Surrogate-model predictions

4H-SiC (No. 186), silver at the carbon position next to boron at the silicon position by ML-estimated HSE06 hybrid DFT (remark: shallow levels aren't counted) => transition level above valence band (-1/-2) 2.19 eV
low quartz (SiO2), chromium interstitial next to the potassium interstitial by estimated HSE06 hybrid DFT (remark: shallow levels aren't counted) => transition level above valence band (+3/+2) 1.78 eV
ferroelectric orthorhombic HfO2, carbon at the oxygen position next to indium at the hafnium position by estimated HSE06 hybrid DFT (remark: shallow levels aren't counted) => transition level above valence band (+1/0) 3.24 eV
HfSiO4 (I41/amd), La on Hf's site next to a vacancy of O by estimated HSE06 hybrid DFT (remark: shallow levels aren't counted) => transition level above valence band (+1/-1) 3.8 eV
Si, bismuth at a substitutional site next to the iron interstitial by estimated HSE06 hybrid DFT (remark: shallow levels aren't counted) => transition level above valence band (+1/0) 1.05 eV
rutile TiO2 (No. 136), nitrogen at the oxygen position next to selenium at the oxygen position by ML-estimated HSE06 hybrid DFT (remark: shallow levels aren't counted) => transition level above valence band (+4/-1) 1.66 eV
Al1 N1, sodium at the aluminum position next to tin at the aluminum position by surrogate HSE06 hybrid DFT (remark: shallow levels aren't counted) => transition level above valence band (+2/+1) 0.03 eV
zinc-blende Si0.5Ge0.5, aluminum at the silicon position next to the iron interstitial, ordered alloy by ML-predicted HSE06 hybrid DFT (remark: shallow levels aren't counted) => transition level above valence band (0/-1) 0.87 eV